Machine-learning estimates, not calculations

compound  functional  remark  work of separation [J/m²]
tetragonal Ba₂SnO₄(001) covered by trigonal Ti₃O(101̄1)  surrogate r2SCAN+rVV10  this method failed a lab check: work of separation  1.76
Pm-3m TmIn3(100) on C2/m Zn2V2O7(021)  surrogate r2SCAN+rVV10  this method failed a lab check: work of separation  1.91
tetragonal MgF₂(110) covered by tetragonal Ni₂B(211)  surrogate r2SCAN+rVV10  this method failed a lab check: work of separation  0.78
P63/mmc Be(0001) on F-43m InP(110)  surrogate r2SCAN+rVV10  this method failed a lab check: work of separation  1.24
Pnma NiSi(011) on P6222 TaGe2(10-10)  surrogate r2SCAN+rVV10  -  3.42
cubic CdS(110) covered by η′-Cu₆Sn₅(100)  surrogate r2SCAN+rVV10  this method failed a lab check: work of separation  0.92
rhombohedral RbDyS₂(101̄4) covered by cubic Yb(111)  surrogate r2SCAN+rVV10  this method failed a lab check: work of separation  1.21
A15 Cr₃Si(100) covered by tetragonal NbP(001)  surrogate r2SCAN+rVV10  -  4.45